Surrogate-model predictions

At the estimated r2SCAN+rVV10 level, Ba(110) on an Al-terminated Ti3AlC2(0001) substrate (remark: this method has passed no lab check, and failed one on pairs that react) shows an ideal work of separation of 1.6 J m⁻².